Estimates, from a fitted model

Columns: ML-estimated thermal conductivity k [W/(m K)]; ML-estimated formation enthalpy [eV/atom]; ML-estimated fusion temperature [kelvins]; ML-estimated atomic volume [Å³]; ML-estimated Debye temperature [K]
Ag2GeO3 is 1.2, -1.0, 1026, 14.3, 231
ZnSi0.9Sn0.1P2 is 15, -0.41, 1585, 19.4, 449
CeSSbSe₂ is 0.61, -1.3, 1303, 26, 213
NiPbSc is 15, -0.52, 1329, 18.7, 275
orthorhombic P₀.₉Si₀.₁ [Cmce] is 9, -0.11, 913, 20, 333
hexagonal AsCl₅ (arsenic(V) chloride) [P6₃/mmc] is 1.3, -0.58, 248, 29, 148
AgCsI₂ is 0.26, -1.1, 702, 41, 98.9
tetragonal CaN₂OSr₃ [P4/mmm] is 1.8, -1.5, 1597, 19.8, 366
CsNa₅Te₃ is 1.2, -1.1, 1113, 35, 176
CuCr₁.₃Sn₀.₇S₄ is 1.4, -0.71, 1291, 18.3, 311
rhombohedral AgO₆Sn₂Y [R3̄c] is 2.9, -2.2, 1728, 12.9, 433
CdO₃RbTb is 2.1, -2.4, 1680, 16.5, 308
Cd₂Si is 7.4, 0.02, 854, 22, 273
CsDyF₄ is 1.7, -4.0, 1209, 18.6, 235
Sr2Ge0.7Si0.3 is 0.72, -0.53, 1415, 34, 226
PPbClO2 [Cmcm] is 1.1, -1.7, 893, 17.7, 235
Bi₂K₃Nd is 1.0, -0.67, 1125, 39, 150
Tm2SiAg8O9 is 1.0, -1.6, 1289, 14.4, 234
Ga₆Mn₂Ni₃Rb₁₂S₂₀ is 1.1, -1.2, 1134, 27, 211
hexagonal OTe₂ [P6₃/mmc] is 2.4, -0.54, 831, 23, 185
P₄Sn₃ is 5.1, -0.15, 885, 22, 287
Ba₃Fe₂MgO₉ is 2.1, -2.4, 1597, 13.6, 380
AlGaS₃ is 2.1, -1.2, 1292, 22, 334
rhombohedral Ga₂GeMgS₆ [R3] is 1.8, -1.0, 1179, 22, 300
BaBi₂Se₄ is 0.61, -0.9, 1189, 30, 169
Cr₅La₃O₁₂ is 3.9, -2.9, 2331, 12.1, 514
In3Ga10Sb13 is 8, -0.19, 894, 30, 249
CdS₈Ta₄ is 2.5, -1.1, 1667, 20, 244
IrSbSe is 8, -0.57, 1833, 19.6, 311
NNaSr is 3.1, -0.38, 1149, 18.8, 347
Li₆O₂₀W₃Zr₄ is 3.0, -2.9, 1686, 10.8, 491
AgCr₀.₉₁Sn₁.₀₉S₄ is 0.9, -0.59, 1195, 20, 247